Surrogate-model predictions

Formula & Method & Remark & W_sep [J/m2] \\
\hline
P6/mmm NdGa2(10-12) on Fm-3m LaSe(100) & ML-estimated r2SCAN+rVV10 & - & 1.48 \\
Al(001)/Ni2Si(101) (Co2Si type) & ML-estimated r2SCAN+rVV10 & this method has passed no lab check, and failed one on pairs that react & 3.19 \\
tetragonal Pt3Ge(112)/tetragonal SnO(001) interface & ML-estimated r2SCAN+rVV10 & this method failed a lab check: work of separation & 1.77 \\
cubic Cr(100)/orthorhombic Ru4Si3(001) interface & ML-estimated r2SCAN+rVV10 & - & 4.1 \\
trigonal CaMg2Bi2(0001)/orthorhombic LiC(011) interface & ML-estimated r2SCAN+rVV10 & - & 0.8 \\
cubic PrCd(100)/tetragonal Hf2Ge(112) interface & ML-estimated r2SCAN+rVV10 & - & 2.69 \\
cubic ZrN(100)/tetragonal RuO2(100) interface & ML-estimated r2SCAN+rVV10 & - & 3.15 \\
orthorhombic SrSn(001)/orthorhombic SrZnO2(101) interface & ML-estimated r2SCAN+rVV10 & this method failed a lab check: work of separation & 1.1 \\
P42/mnm RuO2(101) on P63/mmc BaAgP(0001) & ML-estimated r2SCAN+rVV10 & this method failed a lab check: work of separation & 1.06 \\
orthorhombic MoP2(010)/rhombohedral CsICl2(10-11) interface & ML-estimated r2SCAN+rVV10 & this method failed a lab check: work of separation & 0.8 \\
hexagonal NbSi2(0001)/cubic ZrIr3(111) interface & ML-estimated r2SCAN+rVV10 & - & 5.17 \\
hexagonal La(0001)/cubic VTc(111) interface & ML-estimated r2SCAN+rVV10 & - & 3.54 \\
cubic Yb(100)/orthorhombic MgGeN2(010) interface & ML-estimated r2SCAN+rVV10 & this method failed a lab check: work of separation & 2.18 \\
orthorhombic NiSi(001)/monoclinic Ni5Ge3(110) interface & ML-estimated r2SCAN+rVV10 & - & 3.55 \\
R-3m PdCoO2(01-12) on Pm-3m K3AuO(110) & ML-estimated r2SCAN+rVV10 & this method failed a lab check: work of separation & 0.69 \\
Pnma NiSi(111) on F-43m CuI(110) & ML-estimated r2SCAN+rVV10 & this method failed a lab check: work of separation & 1.34 \\
orthorhombic YF3(010)/tetragonal Ca4As2O(001) interface & ML-estimated r2SCAN+rVV10 & - & 0.45 \\
Fm-3m Ir(100) on P63mc CdS(11-20) & ML-estimated r2SCAN+rVV10 & this method failed a lab check: work of separation & 2.08 \\
tetragonal CuAl2(211)/hexagonal Pm(0001) interface & ML-estimated r2SCAN+rVV10 & - & 2.71 \\
trigonal CaZn2As2(10-11)/orthorhombic ZnSiN2(100) interface & ML-estimated r2SCAN+rVV10 & - & 1.18 \\
monoclinic Ni3Sn4(001)/orthorhombic Zn2SnO4(101) [spinel (111)] interface & ML-estimated r2SCAN+rVV10 & this method failed a lab check: work of separation & 1.26 \\
cubic Au(111)/cubic YB12(110) interface & ML-estimated r2SCAN+rVV10 & - & 2.39 \\
rhombohedral Ba2BiSbO6(11-20)/SiO2(100) [P41212] interface & ML-estimated r2SCAN+rVV10 & - & 2.65 \\
Sn(100)/ZrO2(100) (polar orthorhombic hafnia structure) & ML-estimated r2SCAN+rVV10 & this method failed a lab check: a work of adhesion's change between two substrates & 0.48 \\